A fitted model's guesses for known or invented materials (not calculations)

Al2O3(01-12) [R-3c] on top of RuP2(101) [Pnnm] by ML-r2SCAN+rVV10 (remark: this method failed a lab check) -> work of separation 1.28 J/m²
melt-quenched amorphous (Al0.52Ga0.48)2O3 by an ML model of a learned potential -> density 3.63 g/cm³
Ca2SnSrTe4 (space group Fmm2) by ML-DFT-HSE06 -> predicted band gap 1.43 eV
amorphous Ta48Zr28Al13Si11 oxide by ML-DFT-r2SCAN (remark: a learned potential made the glass) -> static dielectric constant 15.6
BeGa5SiBAs8 (space group P-42m), As vacancy by ML-r2SCAN with HSE06 band edges (remark: further charges may be stable) -> transition level above valence band (0/-1) 0.72 eV
monolayer PbI2 on Bi(0001) by ML-r2SCAN+rVV10 -> unrelaxed work of separation 0.21 J/m²
C8H8CdN6Ba2 (space group P2_1/c) by ML-r2SCAN+rVV10 -> electron effective mass 2.09 m_e
amorphous Si53Lu20Zr18Nb9 oxide by ML-r2SCAN+rVV10 (remark: a learned potential made the glass) -> density 4.32 g/cm³
CdMgNi2S4(102) slab (space group I-42m) by ML-DFT-r2SCAN -> ionization potential 5.61 eV
Y2Pd4AlSn (space group P-3m1) by ML-DFT-r2SCAN -> predicted band gap 0.00 eV
Dy25As12P8S5 (space group Immm) by ML-DFT-r2SCAN -> formation energy -1.94 eV/atom
NbNiRhZr (space group F-43m) by ML-DFT-r2SCAN -> predicted band gap 0.00 eV
F6Se (space group R-3) by ML-HSE06 with spin-orbit coupling where it matters, averaged at 300 K, over all directions -> mean hole mass in HSE06 19.6 mₑ
Sm deposited on β-Ga2O3(001) by ML-r2SCAN with HSE06 band edges (remark: this method failed a lab check; 4f levels left out) -> electron barrier -0.08 eV
melt-quenched amorphous P-Sb-Ge (31 at.% Sb and 29 at.% Ge, balance P) by ML-DFT-r2SCAN (remark: a learned potential made the glass) -> static dielectric constant 27.4
Sr5Y2Cu2Bi2O13 (space group Cmcm) by ML-DD-r2SCANH with spin-orbit coupling -> predicted band gap 2.85 eV